Values estimated by a neural network for materials that may not exist.

We ran ML-DFT (r2SCAN) on Mg22ScAl6Ga6Au (space group No. 194) and found that its plasma frequency is 3.3 eV.
When Hf5NiSb3 (space group No. 193) is calculated with ML-DFT (r2SCAN), the plasma frequency is 3.0 eV.
When Mn3Rh13 (space group No. 229) is calculated with ML-DFT (r2SCAN), the plasma frequency is 4.7 eV.
When LaPd2Al8 (space group C2/m) is calculated with ML-DFT (r2SCAN), the plasma frequency is 4.1 eV.
When Ni7Si2P5 (space group P-62m) is calculated with ML-DFT (r2SCAN), the plasma frequency is 3.8 eV.
When Sr2NiPd3Sn4 (space group No. 115) is calculated with ML-DFT (r2SCAN), the plasma frequency is 4.7 eV.
When CaCu4Si (space group No. 162) is calculated with ML-DFT (r2SCAN), the plasma energy in r2SCAN is 5.4 eV.
When LaCo2Ni3 (space group No. 191) is calculated with ML-DFT (r2SCAN), the plasma frequency is 3.8 eV.
We ran ML-DFT (r2SCAN) on Ti2VNi3 (space group No. 47) and found that its plasma frequency is 3.6 eV.
We ran ML-DFT (r2SCAN) on LaMg5Ag2 (space group No. 139) and found that its plasma frequency is 4.3 eV.
We ran ML-DFT (r2SCAN) on Co25Sn2Pt5 (space group No. 144) and found that its plasma frequency is 4.1 eV.
We ran ML-r2SCAN+rVV10 on SrVMg (space group P4/nmm) and found that its plasma frequency is 2.9 eV.
When Sc9Al3Cu8Ag2 (space group No. 166) is calculated with ML-DFT (r2SCAN), the plasma frequency is 2.7 eV.
We ran ML-DFT (r2SCAN) on BaSrNi6SnPt (space group Pnma) and found that its plasma frequency is 2.2 eV.
When Au2CuSi (space group No. 123) is calculated with ML-DFT (r2SCAN), the plasma frequency is 6.7 eV.
When Mg3CuGe2 (space group No. 62) is calculated with ML-DFT (r2SCAN), the plasma frequency is 3.9 eV.
We ran ML-DFT (r2SCAN) on Ba3Mg2Si10Pd5Rh5 (space group I-42m) and found that its plasma frequency is 3.3 eV.
When Li4Pd3 (space group No. 139) is calculated with ML-DFT (r2SCAN), the plasma frequency is 5.5 eV.
We ran ML-DFT (r2SCAN) on Ba9Bi4Sb2O21 (space group R-3m) and found that its plasma frequency is 1.2 eV.
When Mn3Fe2Ge3 (space group P21/m) is calculated with ML-DFT (r2SCAN), the plasma frequency is 3.2 eV.
When VFeCoGa (space group No. 216) is calculated with ML-DFT (r2SCAN), the plasma frequency is 3.2 eV.
When ScTaRu2C (space group No. 123) is calculated with ML-DFT (r2SCAN), the plasma frequency is 4.0 eV.
When LiCa2IrO6 (space group No. 22) is calculated with ML-DFT (r2SCAN), the plasma frequency is 0.8 eV.
When SmRh3P2 (space group No. 8) is calculated with ML-DFT (r2SCAN), the plasma frequency is 2.3 eV.